Machine-learning estimates for possibly hypothetical materials (not calculations):

Crystal & Method & Remark & Young's modulus E [GPa] \\
\hline
a-Sr0.69B0.25Zr0.06O1.185 & ML-r2SCAN+rVV10 & a learned potential made the glass & 55 \\
amorphous Ta48Ti28Zr24 oxide & ML-r2SCAN+rVV10 & a learned potential made the glass & 107 \\
amorphous Hf66Zr34 oxynitride with 19% N & ML-r2SCAN+rVV10 & a learned potential made the glass & 154 \\
amorphous Sb21Ti23As11Sr45 & ML-r2SCAN+rVV10 & a learned potential made the glass & 35.3 \\